These calculated values have been blurred a little, so none is exact.

The approximate PBE0 value of the E(2+/+) - E$_{VBM}$ for the $\mathrm{Y_{Zr}}$-$\mathrm{La_{Zr}}$ complex in m-ZrO$_{2}$ (remark: the host may rearrange around La_Zr–Y_Zr(+2); the host may rearrange around La_Zr–Y_Zr(+1)) is about 0.88 eV.
In the case of the $\mathrm{Cu_{i}}$-$\mathrm{Lu_{Hf}}$ complex in monoclinic HfO$_{2}$, the E(0/2-) - E$_{VBM}$ from approximate DFT (r2SCAN) is about 3.95 eV.
In this work, the E(-/2-) - E$_{VBM}$ for a $\mathrm{Ge_{Y}}$ center in cubic Y$_{2}$O$_{3}$ (Ia$\bar{3}$) (remark: some electrons of Ge_Y(-2) may be the host's own) at the approximate PBE0 level is 6.17 eV.
If approximate PBE0 is used for the $\mathrm{Ca_{Al}}$-$\mathrm{Ca_{Al}}$ complex in alpha-Al$_{2}$O$_{3}$ (remark: the host may rearrange around Ca_Al–Ca_Al(+2); the host may rearrange around Ca_Al–Ca_Al(+1)), the resulting E(2+/+) - E$_{VBM}$ is about 0.5 eV.
Going by approximate DFT (r2SCAN), the E(0/2-) - E$_{VBM}$ for the $\mathrm{H_{i}}$-$\mathrm{V_{La}}$ complex in hexagonal La$_{2}$O$_{3}$ (remark: the host may rearrange around v_La–H_i(0)) should be 0.80 eV.
For the $\mathrm{Hf_{Si}}$-$\mathrm{B_{Si}}$ complex in β-Si$_{3}$N$_{4}$ (P6$_{3}$/m) (remark: some electrons of B_Si–Hf_Si(-2) may be the host's own; some electrons of B_Si–Hf_Si(-3) may be the host's own), the E(2-/3-) - E$_{VBM}$ at the approximate DFT (r2SCAN) level of theory is about 4.64 eV.
Within approximate hybrid DFT (HSE06), the E(8+/6+) - E$_{VBM}$ for the $\mathrm{V_{O}}$-$\mathrm{C_{O}}$ complex in ferroelectric orthorhombic HfO$_{2}$ (remark: the host may rearrange around C_O–v_O(+8); C_O–v_O(+8) may not be converged; the host may rearrange around C_O–v_O(+6); C_O–v_O(+6) may not be converged) comes to about 1.57 eV.
In this work, the E(-/2-) - E$_{VBM}$ for the $\mathrm{Li_{i}}$-$\mathrm{Sr_{Hf}}$ complex in m-HfO$_{2}$ (remark: at or just beyond a band edge in HSE06) at the approximate hybrid DFT (HSE06) level is 5.57 eV.
Approximate hybrid DFT (HSE06) E(2-/3-) - E$_{VBM}$ for the $\mathrm{V_{Si}}$-$\mathrm{F_{C}}$ complex in 4H-SiC: about 2.71 eV.
Going by approximate hybrid DFT (HSE06), the E(2-/3-) - E$_{VBM}$ for the $\mathrm{Ti_{Hf}}$-$\mathrm{Si_{Hf}}$ complex in m-HfO$_{2}$ (remark: some electrons of Si_Hf–Ti_Hf(-3) may be the host's own) should be about 5.01 eV.
For the $\mathrm{N_{i}}$-$\mathrm{Si_{Al}}$ complex in wurtzite AlN (remark: the host may rearrange around Si_Al–N_i(-2)), the E(0/2-) - E$_{VBM}$ expected from approximate hybrid DFT (HSE06) is about 4.49 eV.
System: W on Hf's site next to a vacancy of Zr in HfZrO4 (Pc, an ordered alloy) (remark: some electrons of W_Hf–v_Zr(-7) may be the host's own; W_Hf–v_Zr(-7) may not be converged; some electrons of W_Hf–v_Zr(-8) may be the host's own; W_Hf–v_Zr(-8) may not be converged; the host may rearrange around W_Hf–v_Zr(-8); a level of W_Hf–v_Zr may be missing); functional: approximate PBE0; E(7-/8-) - E$_{VBM}$: 5.85 eV.
System: the $\mathrm{V_{O}}$-$\mathrm{Si_{Al}}$ complex in alpha-Al$_{2}$O$_{3}$ (R$\bar{3}$c) (remark: Si_Al–v_O(-3) can rearrange into a lower defect; Si_Al–v_O can rearrange into a lower defect); functional: approximate DFT (r2SCAN); E(2-/3-) - E$_{VBM}$: 7.0 eV.
Question: For the $\mathrm{Y_{Hf}}$-$\mathrm{Y_{Hf}}$ complex in HfO$_{2}$ (Pca2$_{1}$) (remark: the host may rearrange around Y_Hf–Y_Hf(+2); the host may rearrange around Y_Hf–Y_Hf(+1)), what is the E(2+/+) - E$_{VBM}$ in approximate PBE0? Answer: about 0.73 eV.
The entry for the $\mathrm{Y_{Hf}}$-$\mathrm{Nb_{Hf}}$ complex in baddeleyite-type HfO$_{2}$ records the approximate hybrid DFT (HSE06) E(+/0) - E$_{VBM}$ as about 0.86 eV.
In this work, the E(0/-) - E$_{VBM}$ for the $\mathrm{Na_{Zn}}$-$\mathrm{Mg_{Zn}}$ complex in wurtzite ZnO (P6$_{3}$mc) (remark: a level of Mg_Zn–Na_Zn(0) may be missing) at the approximate hybrid DFT (HSE06) level is about -0.20 eV.
With exchange and correlation described by approximate DFT (r2SCAN), the E(3-/4-) - E$_{VBM}$ for the $\mathrm{Ti_{Hf}}$-$\mathrm{Sr_{Hf}}$ complex in o-HfO$_{2}$ (Pca2$_{1}$) is 5.2 eV.
Note on the $\mathrm{Ti_{Si}}$-$\mathrm{P_{Si}}$ complex in beta-Si$_{3}$N$_{4}$: E(0/2-) - E$_{VBM}$ with approximate DFT (r2SCAN) is about 4.28 eV.
